Machine-learning estimates, not calculations

crystal  functional  remark  work of separation [J/m²]
Au(111) (Fm-3m)/YH2(111) (Fm-3m) interface  surrogate r2SCAN+rVV10  -  2.08
Al(110) (Fm-3m)/TiN(100) (Fm-3m) interface  surrogate r2SCAN+rVV10  -  1.18
Mg(0001)/B-terminated Ta2B(001)  surrogate r2SCAN+rVV10  this method has passed no lab check, and failed one on pairs that react  2.4
Fm-3m K2PtCl6(111) on R3m InSe(0001)  surrogate r2SCAN+rVV10  -  0.24